Estimates, from a fitted model

Columns: ML-estimated band gap E_g [eV]; ML-estimated thermal conductivity [W/(m K)]; ML-estimated volume per atom [Å³]
Sr3Bi4S9 is 1.1, 0.9, 26
Mn2Se6O is 1.6, 1.9, 23
Ag0.4Rb0.6GaS2 is 2.8, 0.9, 25
NaGaSe2 is 2.9, 1.6, 24
NP is 2.7, 48, 13.0
Tl2ZnSiSe4 is 1.8, 0.50, 26
Si0.01Te0.04Pb0.99Se0.96 is 0.23, 1.3, 29
NiTeH4O5 is 3.7, 1.5, 9.9
GaAs0.25N0.75 is 1.6, 20, 13.8
Sr2CdSe3 is 2.6, 1.2, 28
BaInH5 is 3.3, 1.7, 14.4
Cu2VSbO6 is 1.6, 2.7, 11.8
Zn0.99Ru0.01O is 3.2, 31, 12.0
Al0.02TePb0.98 is 0.34, 1.9, 33
LiFe2Rh3Se0.04O7.96 is 1.4, 5.8, 10.6
Te3S0.01Se0.99O8 is 3.6, 1.4, 14.7